{"formula": "La3Pd2Au", "sg": "P4_12_12, No. 92", "xc": "ML-DFT (r2SCAN)", "cohesion energy [eV/atom]": 4.71}
{"formula": "Ga2RuN3", "sg": "Immm, No. 71", "xc": "ML-DFT (r2SCAN)", "highest spin moment in any atom-centred sphere [μB]": 0.49}
{"formula": "AgHoCuF6", "sg": "P2_1/m, No. 11", "case": "evaluated at temperature T = 300 K", "xc": "ML-DFT (r2SCAN)", "heat-carrier mean free path (median) [nm]": 5.6}
{"formula": "Ti5In6", "sg": "Immm, No. 71", "xc": "ML-DFT (r2SCAN)", "N(EF) including spin-orbit coupling [per eV per atom]": 0.473}
{"formula": "BaSrZnGeSi2", "sg": "Fmmm", "xc": "ML-DFT (r2SCAN)", "elastic constant C44 [GPa]": 36.0}
{"formula": "Y3Ir2Pd", "sg": "Cmmm, No. 65", "xc": "ML-DFT (r2SCAN)", "worst-axis ρ0λ [×10⁻¹⁶ Ω m²]": 19.4}
{"formula": "LuBe2", "sg": "Fd-3m", "xc": "ML-DFT (r2SCAN)", "remark": "probably metallic, and in good metals electrons carry most of the heat", "minimum lattice thermal conductivity κ_min [W/m·K]": 0.99}
{"formula": "β-CuSe", "xc": "ML-DFT (r2SCAN)", "ε2 at 2 eV excluding the intraband (Drude) term": 3.20}